# Output of a DFT surrogate for real and hypothetical materials (not calculations)

Within ML-r²SCAN, cubic TiCo$_{4}$Ir (No. 216) is found to have an absolute value of the spin polarization at E$_{F}$ of 50.9 %. hexagonal ThIr$_{3}$Si$_{2}$ (No. 191) was studied in ML-r²SCAN, where its absolute value of the spin polarization at E$_{F}$ equals 5.3 %. cubic CrRh$_{2}$ (No. 227) was studied in ML-r²SCAN, where its absolute value of the spin polarization at E$_{F}$ equals 0.4 %. Within ML-r²SCAN+rVV10, tetragonal LaMnSe$_{4}$ (No. 129) is found to have an absolute value of the spin polarization at E$_{F}$ of 1.3 %.